Estimates from a network trained on simulations for materials that may not exist:

ML-r2SCAN run on ScIr4Pt (space group C2/m) finished: density of states at the Fermi energy = 0.84 per eV per atom
ML-r2SCAN run on SrAl3Ni3Au2 (space group I4/mmm) finished: density of states at the Fermi energy = 0.465 per eV per atom
ML-r2SCAN run on Ho2UPd6 (space group C2/m) finished: density of states at the Fermi energy = 0.516 per eV per atom
ML-r2SCAN run on Sc3Ag4Al2 (space group C2/m) finished: density of states at the Fermi energy = 0.582 per eV per atom